ML estimates for real and hypothetical materials.

| formula | space group | theory | electronic contribution to the polarizability [Å³ per formula unit] |
|---|---|---|---|
| Mg2W3O8 | Pmna | ML-HSE | 21 |